Throughout this document, values are a machine-learned model's estimates of what the named functional would produce, not calculations or measurements. Some random noise has been added.

The ML-predicted HSE functional places the binding energy (positive if they attract) (between neutral defects) for a defect pair of a Se-on-Te substitution and Ni at an interstitial site (Se_Te–Ni_i) in ZnTe (F-43m, no. 216) at about -0.03 eV.
With ML-predicted HSE, the E<sub>b</sub> (positive if bound) for neutral pair from neutral constituents for a Nb interstitial defect next to a Ge atom occupying an In lattice site in indium phosphide (InP) is about 0.4 eV.
For a system consisting of oxygen occupying one S site and strontium substituting for W in adjacent positions in the 1L-WS2 lattice, the ML-predicted HSE neutral complex binding energy is 1.49 eV.
System: a complex of the In vacancy and a Ti dopant on an In site in indium phosphide; functional: ML-predicted HSE; pairing energy (neutral defects, positive = bound): 0.9 eV.
